According to ML-r2SCAN+rVV10, RhO4 (rhodium oxide) [P21/c, #14] (remark: without LO-TO splitting) has a highest-frequency Γ mode without LO–TO splitting of 1145 1/cm.
At the ML-HSEsol level, FrAl5S8 (francium aluminum sulfide) [C2/m, #12] (remark: without LO-TO splitting) shows a highest-frequency Γ mode without LO–TO splitting of 497 1/cm.
According to ML-r2SCANh, La2Se3O10 [P21/c, #14] (remark: without LO-TO splitting) has a highest-frequency Γ mode without LO–TO splitting of 910 1/cm.
At the ML-r2SCAN+rVV10 level, Ca2As (calcium arsenide) [I4/mmm, #139] (remark: without LO-TO splitting) shows a highest-frequency Γ mode without LO–TO splitting of 250 1/cm.